Wherever a method is named below, the value is a machine-learned estimate of what it would give, not a calculation or measurement. Some random noise has been added.

The ML-estimated HSE06 complex binding energy (sum of the two neutral formation energies minus that of the neutral pair) for a complex of one Co atom in an interstitial position and interstitial S at nearest-neighbour separation in monoclinic HfO2 is 3.37 eV.
The defect-defect binding energy for the first-neighbour pair formed by Nb on the In sublattice and one Cl atom in an interstitial position in In2O3 (remark: all defects neutral), according to ML-estimated HSE06, is 3.1 eV.
For reference, the ML-estimated HSE06 neutral-state binding energy for the first-neighbour pair formed by the Cr interstitial and B occupying one Ga site in zinc-blende GaSb is about 1.1 eV.
According to ML-estimated HSE06, the association energy (energy released on pairing, with all species neutral) for Au on the Al sublattice immediately neighbouring Ta occupying one Al site in rhombohedral LaAlO3 equals 4.8 eV.
Estimated binding energy for the first-neighbour pair formed by interstitial Co and one F atom in place of a host O atom in α-Al2O3 (remark: all defects neutral) (ML-estimated HSE06): -0.2 eV.
For the neutral-pair binding energy (positive when the pair is more stable than its separate neutral parts) for the first-neighbour pair formed by an extra Cl atom on the monolayer and substitutional Zn on the Te site in monolayer MoTe2, the ML-estimated HSE06 value is about 2.6 eV.
What does ML-estimated HSE06 give for the defect-pair binding energy of the V_O defect as a nearest neighbour of the Ta interstitial in crystalline InGaZnO4, with Ga and Zn ordered in rows (remark: all defects neutral)? 1.74 eV.
Note that the ML-estimated HSE06 pair binding energy (neutral charge states, negative if unbound) for one Na atom in place of a host In atom and a single Nb interstitial on neighbouring sites in In2O3 (Ia-3) is 6.26 eV.
The ML-estimated HSE06 result for the pair dissociation energy (energy needed to split the neutral pair into isolated neutral defects) of one N atom in place of a host S atom in the first coordination shell of As occupying one W site in bulk 2H-WS2 is about 0.12 eV.
According to ML-estimated HSE06, the neutral binding energy (referenced to the two isolated neutral defects, positive if pairing is favoured) for interstitial Ti taken up by the Sr monovacancy in tetragonal SrTiO3 equals 7.13 eV.
According to ML-estimated HSE06, the defect-pair binding energy for one Sc atom in an interstitial position and Ti substituting for W on neighbouring sites in bulk 2H-WSe2 (remark: all defects neutral) equals 1.7 eV.
The ML-estimated HSE06 pair binding energy (neutral charge states, negative if unbound) for C at a site normally held by O next to the Be-on-Hf substitution in polar orthorhombic HfO2 is about 3.1 eV.
For an interstitial F atom and a single Al interstitial in adjacent positions in the GaSb lattice, the binding energy (neutral pair relative to its separate neutral parts, positive if bound) at the ML-estimated HSE06 level of theory is 1.58 eV.
At the ML-estimated HSE06 level, the pair dissociation energy (energy needed to split the neutral pair into isolated neutral defects) for Bi occupying one Se site directly beside the Mo_W substitutional defect in bulk 2H-WSe2 is about 0.5 eV.
Going by ML-estimated HSE06, the pairwise binding energy for HfSiO4 containing Cl on the O sublattice and S occupying one O site as nearest neighbours (remark: all defects neutral) should be 0.3 eV.
Method: ML-estimated HSE06; property: pair binding strength (energy by which the neutral pair lies below its separate neutral constituents); structure: Te substituting for O adjacent to the C_i defect in rutile SnO2; value: about 0.61 eV.
ML-estimated HSE06 puts the pair binding energy for one B atom in an interstitial position in the first coordination shell of the S interstitial in Cu2O (remark: all defects neutral) at 2.61 eV.
